Surrogate-model predictions

Crystal	Space group	System	Functional	Remark	Result
wurtzite GaN	-	complex formed by a Zn atom occupying a Ga lattice site and Co at an interstitial site	surrogate HSE06	-	association energy for Zn_{Ga}^-1 + Co_{i}^+2 ⇌ (Zn_{Ga}-Co_{i})^+1 (energy released on pairing) 1.41 eV
baddeleyite-type HfO2	-	complex formed by a F atom occupying an O lattice site and a Fe atom occupying a Hf lattice site	surrogate HSE06	-	association energy for F_{O}^+1 + Fe_{Hf}^-2 ⇌ (F_{O}-Fe_{Hf})^-1 (energy released on pairing) 0.93 eV
bixbyite In2O3	No. 206	complex formed by a Te atom occupying an O lattice site and the In self-interstitial	estimated HSE06	-	association energy for Te_{O}^+2 + In_{i}^+3 ⇌ (Te_{O}-In_{i})^+5 (energy released on pairing) -1.25 eV
zircon-type ZrSiO4	-	complex formed by a Hf atom occupying a Si lattice site and a P atom occupying a Si lattice site	ML-estimated HSE06	shallow levels aren't counted	(+1/-1) charge transition level above the VBM 5.42 eV
HfZrO4	Pc	La on Hf's site next to interstitial O, an ordered alloy	ML-HSE06	shallow levels aren't counted	(+2/+1) charge transition level above the VBM 0.65 eV
zinc-blende GaP	F-43m	C on Ga's site next to Zn on Ga's site	ML-estimated HSE06	-	association energy for Fermi level in the middle of the gap (energy released on pairing) 0.49 eV
InGaZnO4	P2/m	Re on In's site next to W on Ga's site, an ordered alloy	ML-predicted HSE06	-	association energy for Re_{In}^0 + W_{Ga}^+1 ⇌ (Re_{In}-W_{Ga})^+1 (energy released on pairing) 0.28 eV
zinc blende GaAs	No. 216	complex formed by a La atom occupying a Ga lattice site and a La atom occupying a Ga lattice site	ML-predicted HSE06	-	association energy for neutral defects (energy released on pairing) -0.07 eV
Si2N2O	Cmc21	As migration by the interstitial mechanism, orthorhombic, charge +3	ML-HSE06	-	migration barrier 0.97 eV
wurtzite AlN	P63mc	Mo on Al's site next to interstitial Cr	surrogate HSE06	-	association energy for Mo_{Al}^+2 + Cr_{i}^+2 ⇌ (Mo_{Al}-Cr_{i})^+4 (energy released on pairing) -1.63 eV
baddeleyite (ZrO2)	-	complex formed by an Al atom occupying a Zr lattice site and a Na atom occupying a Zr lattice site	ML-predicted HSE06	shallow levels aren't counted	(0/-1) charge transition level above the VBM 0.75 eV
zinc blende ZnS	No. 216	vacancy-mediated N diffusion on the S sublattice, 1+ charge state	ML-predicted r²SCAN	-	migration barrier 2.02 eV
sapphire (Al2O3)	-	complex formed by a Te atom occupying an O lattice site and an Al vacancy	ML-predicted HSE06	shallow levels aren't counted	(+4/+3) charge transition level above the VBM 0.35 eV
beta-SiC	-	complex formed by a Cd atom occupying a C lattice site and a Pt atom occupying a Si lattice site	ML-predicted HSE06	-	association energy for Cd_{C}^-1 + Pt_{Si}^-1 ⇌ (Cd_{C}-Pt_{Si})^-2 (energy released on pairing) 1.22 eV
rutile TiO2	-	complex formed by a Be atom occupying a Ti lattice site and a N atom occupying an O lattice site	ML-predicted HSE06	-	association energy for Be_{Ti}^-2 + N_{O}^-1 ⇌ (Be_{Ti}-N_{O})^-3 (energy released on pairing) -0.28 eV
argutite (GeO2)	-	complex formed by a Sc atom occupying a Ge lattice site and Ni at an interstitial site	ML-predicted HSE06	-	association energy for Fermi level at the conduction band minimum (energy released on pairing) 0.44 eV
β-Si3N4	-	complex formed by a Cd atom occupying a Si lattice site and an O atom occupying a N lattice site	ML-HSE06	shallow levels aren't counted	(+1/0) charge transition level above the VBM 0.14 eV
h-BN	P63/mmc	Mg on B's site next to Zr on B's site	ML-estimated HSE06	-	association energy for neutral defects (energy released on pairing) 3.51 eV
diamond cubic Si	Fd-3m	interstitial Cu next to interstitial Si	estimated HSE06	-	association energy for Cu_{i}^+1 + Si_{i}^0 ⇌ (Cu_{i}-Si_{i})^+1 (energy released on pairing) 0.86 eV
β-Ga2O3	No. 12	complex formed by a Re atom occupying a Ga lattice site and a Ta atom occupying a Ga lattice site	surrogate HSE06	-	association energy for Re_{Ga}^0 + Ta_{Ga}^+1 ⇌ (Re_{Ga}-Ta_{Ga})^+1 (energy released on pairing) 0.36 eV
zinc-blende InP	F-43m	Al on In's site next to interstitial Be	ML-estimated HSE06	shallow levels aren't counted	(+2/0) charge transition level above the VBM 1.31 eV
wurtzite ZnO	No. 186	complex formed by Be at an interstitial site and K at an interstitial site	estimated HSE06	-	association energy for Be_{i}^+2 + K_{i}^+1 ⇌ (Be_{i}-K_{i})^+3 (energy released on pairing) -0.82 eV
hcp Ti	No. 194	vacancy-mediated P diffusion on the Ti sublattice	ML-estimated r²SCAN	-	migration barrier 1.14 eV
zircon-type HfSiO4	-	complex formed by a Cd atom occupying a Hf lattice site and an O vacancy	surrogate HSE06	shallow levels aren't counted	(-2/-4) charge transition level below the CBM 0.12 eV